Estimates for ideal, clean interfaces

P4/nmm BiOCl (001)/Fdd2 PtF4 (100) stack by ML-estimated r2SCAN+rVV10 -> work of separation 0.6 J m⁻²
Fm-3m CaF2 (111)/C2/c GdNbO4 (22-1) stack by ML-estimated r2SCAN+rVV10 -> work of separation 1.2 J m⁻²
Hf (0001) on a CaF2 (110) (fluorite type) substrate by ML-estimated r2SCAN+rVV10 (remark: this method failed a lab check: a work of adhesion's change between two substrates) -> work of separation 1 J m⁻²
P-3m1 Sb2Te (0001)/Pm-3m VRh3 (110) stack by ML-estimated r2SCAN+rVV10 -> work of separation 2.5 J m⁻²
Fm-3m Pt (111)/P6_3/mmc K3As (0001) stack by ML-estimated r2SCAN+rVV10 (remark: this method failed a lab check: work of separation) -> work of separation 1.1 J m⁻²
P6_3/mmc RhTe (10-10)/P-4m2 AlInAs2 (112) [zincblende (110)] stack by ML-estimated r2SCAN+rVV10 (remark: this method failed a lab check: work of separation) -> work of separation 1.1 J m⁻²
P63/mcm Hf5Si3(0001) on P-3m1 CaMg2Sb2(0001) by ML-estimated r2SCAN+rVV10 (remark: this method failed a lab check: work of separation) -> work of separation 2.5 J m⁻²
Pm-3m Pd3Sn (100)/Im-3m W (110) stack by ML-estimated r2SCAN+rVV10 -> work of separation 4.8 J m⁻²
RuAl (110) on an O-terminated PtCoO2 (0001) (delafossite type) substrate by ML-estimated r2SCAN+rVV10 (remark: this method has passed no lab check, and failed one on pairs that react) -> work of separation 3.6 J m⁻²
I4/m Ti4O5 (101)/Fm-3m CoSi2 (111) stack by ML-estimated r2SCAN+rVV10 -> work of separation 3.7 J m⁻²
Cmcm CaAg (010)/Pm-3m FeCo (110) stack by ML-estimated r2SCAN+rVV10 -> work of separation 2.3 J m⁻²
Fm-3m TaC(100) on R-3m RbYS2(10-11) by ML-estimated r2SCAN+rVV10 (remark: this method failed a lab check: work of separation) -> work of separation 0.4 J m⁻²
Pm-3m MgAg (110)/C2/m Gd3BiO3 (100) stack by ML-estimated r2SCAN+rVV10 (remark: this method failed a lab check: work of separation) -> work of separation 1.2 J m⁻²
Fm-3m HfN (100)/Pm-3m TlCl (110) stack by ML-estimated r2SCAN+rVV10 (remark: this method failed a lab check: work of separation) -> work of separation 1.1 J m⁻²
Pnnm Bi2O2S(110) on I4/mmm Bi2O2Se(101) by ML-estimated r2SCAN+rVV10 -> work of separation 1.3 J m⁻²
CuPd(110) on Pt-ended PtCoO2(0001) (delafossite structure) by ML-estimated r2SCAN+rVV10 (remark: this method has passed no lab check, and failed one on pairs that react) -> work of separation 4.9 J m⁻²
Pm-3m SrTiO3(100) on I-42m Cu2CdSnS4(001) by ML-estimated r2SCAN+rVV10 -> work of separation 0.8 J m⁻²
P4/mmm CuAu(001) on Pm-3m SrZrO3(100) by ML-estimated r2SCAN+rVV10 (remark: this method failed a lab check: work of separation) -> work of separation 1.9 J m⁻²
P6_222 TaGe2 (0001)/P4/mbm Ta3B2 (110) stack by ML-estimated r2SCAN+rVV10 -> work of separation 4.5 J m⁻²
P6_222 TaGe2 (10-10)/Fm-3m Au (100) stack by ML-estimated r2SCAN+rVV10 -> work of separation 2.6 J m⁻²
Fm-3m ZrB12 (110)/R-3m Ca2PI (10-14) stack by ML-estimated r2SCAN+rVV10 (remark: this method failed a lab check: work of separation) -> work of separation 1.5 J m⁻²
Im-3m W (110)/I-42d CuGaSe2 (101) stack by ML-estimated r2SCAN+rVV10 (remark: this method failed a lab check: work of separation) -> work of separation 2.4 J m⁻²
Pm-3m MgPd (110)/Fm-3m Cu (100) stack by ML-estimated r2SCAN+rVV10 -> work of separation 2.7 J m⁻²
Pnma Ca3SiO (110)/P2/c ZnWO4 (110) stack by ML-estimated r2SCAN+rVV10 -> work of separation 1.8 J m⁻²